Estimated by a model fitted to DFT

Compound; Space group; System; Theory; Remark; Result
cubic BN; -; complex of a Ca atom occupying a B site and Ti in place of one B atom; estimated HSE06; shallow levels aren't counted; ε(+1/0) above the valence band maximum 0.69 eV
monoclinic HfO2; -; extra Mn atom between lattice sites paired with a single Co interstitial at nearest-neighbour distance; ML-estimated HSE06; -; Fermi-level-dependent binding energy at the host's own trapped hole's level -3.11 eV
HfZrO4; Pc; nearest-neighbor pair of tantalum in place of one hafnium atom and rhenium substituting for hafnium, an ordered alloy; ML-HSE06; shallow levels aren't counted; transition level above valence band (+3/+2) 2.54 eV
wurtzite GaN; -; vacancy-assisted Nb on Ga sites (with V_Ga) with charge -2; ML-estimated HSE06; -; activation energy for migration 2.52 eV
tin monoxide; P4/nmm; diffusion of interstitial vanadium, tetragonal, doubly positive; ML-predicted r2SCAN; -; migration barrier 0.92 eV
cubic In2O3; -; La on In's site next to Sn on In's site; surrogate HSE06; -; binding energy (positive if they attract) (La_In(+1) + Sn_In(+1) → La_In–Sn_In(+2)) -0.14 eV
zinc-blende ZnS; F-43m; first-neighbour pair formed by one P atom in place of a host S atom and the V_Zn defect; surrogate HSE06; -; binding energy in the neutral charge state 1.49 eV
cubic ZnTe; -; nearest-neighbour pair of the V_Te defect and one Mg atom in place of a host Zn atom; ML-estimated HSE06; -; binding energy (positive if they attract) (between neutral defects) 0.35 eV
monoclinic ZrO2; -; complex of substitutional P on the O site and the In-on-Zr substitution at nearest-neighbour separation; estimated HSE06; -; binding energy of the -2 complex 0.22 eV
silicon; -; one Si atom in an interstitial position next to one K atom in place of a host Si atom; ML-HSE06; shallow levels aren't counted; thermodynamic +1/0 level above the valence band 0.79 eV
β-Ga2O3; -; nearest-neighbor pair of Ta at a Ga site and Sc in place of one Ga atom; ML-HSE06; shallow levels aren't counted; ε(+2/+1) − E_V 3.32 eV
Y3Al5O12; -; Cr(i) in charge state +1, garnet; ML-predicted r2SCAN; -; migration barrier 0.6 eV
In0.5Ga0.5As, with In and Ga in alternate (001) planes (the real alloy is mostly random); -; Hf on In's site next to La on Ga's site; ML-predicted HSE06; -; binding energy of the +1 complex 0.06 eV
anatase (TiO2); -; nearest-neighbour configuration of an interstitial N atom and a single Li atom replacing Ti; estimated HSE06; shallow levels aren't counted; +2/0 ionization level above the VBM 2.07 eV
diamond-cubic Ge; Fd-3m; extra H atom between lattice sites next to Sr occupying one Ge site; ML-estimated HSE06; -; binding energy of the pair in charge state -1 1.27 eV
cubic Y2O3; Ia-3; complex of one Ni atom in an interstitial position and the Li-on-Y substitution at nearest-neighbour separation; ML-HSE06; -; reaction energy gain for Li_Y(-2) + Ni_i(+1) → Li_Y–Ni_i(-1) 1.58 eV
zinc-blende SiGe; F-43m; K on Ge's site next to Sb on Si's site, an ordered alloy; surrogate HSE06; shallow levels aren't counted; thermodynamic +1/0 level above the valence band 0.18 eV
rock-salt MgO; -; nearest-neighbour pair of one In atom in place of a host Mg atom and a vacancy left by a missing Mg atom; ML-predicted HSE06; -; binding energy for E_F pinned at the valence band's top -0.12 eV
tungstenite (WS2); P63/mmc; Te on S's site next to Ti on W's site; ML-estimated HSE06; -; reaction energy gain for Te_S(0) + Ti_W(0) → Te_S–Ti_W(0) 0.28 eV
4H-SiC; -; first-neighbour pair formed by Ga occupying one C site and the Li_i defect; surrogate HSE06; -; binding energy (positive if they attract) (Fermi level at the conduction band's bottom) 0.93 eV
InP; F-43m; N migration by the interstitial mechanism, zinc-blende, charge -1; estimated r2SCAN; -; kinetic barrier to long-range diffusion 1.59 eV
α-quartz SiO2; -; Mg_Si-O_i complex; surrogate HSE06; -; binding energy of the 0 complex 2.5 eV
ZnSe; -; P_i in charge state +3, zinc-blende; ML-r2SCAN; -; energy barrier for diffusion (excluding formation) 1.07 eV
rutile SnO2; P42/mnm; one Li atom in an interstitial position and the V_O defect side by side; surrogate HSE06; -; binding energy (positive if they attract) (v_O(+2) + Li_i(+1) → v_O–Li_i(+3)) -0.67 eV